Estimates, from a fitted model

Each compound, then its ML-estimated specific electrical resistance [μΩ·cm]
TiFeNi is 90
DyBi2 is 56
Zr6Ni16Si7 is 220
Hf3GeC2 is 33
Fe2Sn2Sb is 120
CeIn3.36Zn0.64Pt is 39
Bi2Au is 41
EuMn (Cmcm) is 150
CoRhO2 is 10
Li(NiS)2 is 73
Zr3Co2Ni2Ge3Pd3 is 150
Ni3Rh is 9
DyFePb3Au is 100
Sr2Ir2O7 is 320
Pr0.06Lu0.94GeAu is 110
In0.9Pb0.1 is 24